1. La12Ni6Ag (Amm2): ML-r²SCAN electrical resistivity times electron mean free path (ρ·λ) for transport along the best axis 25 ×10⁻¹⁶ Ω m²
2. Ba₅Mg₅Co₂Bi₄ (No. 55): ML-r²SCAN+rVV10 electrical resistivity times electron mean free path (ρ·λ) for transport along the best axis 75 ×10⁻¹⁶ Ω m²
3. Mg₂ScCo (No. 99): ML-r²SCAN electrical resistivity times electron mean free path (ρ·λ) for transport along the best axis 15 ×10⁻¹⁶ Ω m²
4. CuCaSi4 (Pbam): ML-r²SCAN electrical resistivity times electron mean free path (ρ·λ) for transport along the best axis 15 ×10⁻¹⁶ Ω m²
5. V₃Cu₂Ni₁₈P₆ (No. 164): ML-r²SCAN electrical resistivity times electron mean free path (ρ·λ) for transport along the best axis 22 ×10⁻¹⁶ Ω m²
6. RuSn₄ (No. 123): ML-r²SCAN electrical resistivity times electron mean free path (ρ·λ) for transport along the best axis 16 ×10⁻¹⁶ Ω m²
7. Ti₃Zn₂Ga₅AgBi₄ (No. 123): ML-r²SCAN electrical resistivity times electron mean free path (ρ·λ) for transport along the best axis 15 ×10⁻¹⁶ Ω m²
8. In4Fe2Se (I4/mmm): ML-r²SCAN electrical resistivity times electron mean free path (ρ·λ) for transport along the best axis 23 ×10⁻¹⁶ Ω m²
9. Na₃AuZn (No. 63): ML-r²SCAN electrical resistivity times electron mean free path (ρ·λ) for transport along the best axis 14 ×10⁻¹⁶ Ω m²
10. Ba₈Y₂Si (No. 8): ML-r²SCAN electrical resistivity times electron mean free path (ρ·λ) for transport along the best axis 70 ×10⁻¹⁶ Ω m²
11. Y₂Cd₃In₃ (No. 47): ML-r²SCAN electrical resistivity times electron mean free path (ρ·λ) for transport along the best axis 14 ×10⁻¹⁶ Ω m²
12. FeCo6Zn (P4/mmm): ML-r²SCAN electrical resistivity times electron mean free path (ρ·λ) for transport along the best axis 8 ×10⁻¹⁶ Ω m²
13. ScTiN₂ (No. 166): ML-r²SCAN electrical resistivity times electron mean free path (ρ·λ) for transport along the best axis 9 ×10⁻¹⁶ Ω m²
14. Sc₂ZrB₅ (No. 63): ML-r²SCAN electrical resistivity times electron mean free path (ρ·λ) for transport along the best axis 12 ×10⁻¹⁶ Ω m²
15. PrMg₂ZnSb₄Pd₄ (No. 44): ML-r²SCAN electrical resistivity times electron mean free path (ρ·λ) for transport along the best axis 21 ×10⁻¹⁶ Ω m²
16. NNi₃B₂ (No. 191): ML-r²SCAN electrical resistivity times electron mean free path (ρ·λ) for transport along the best axis 8 ×10⁻¹⁶ Ω m²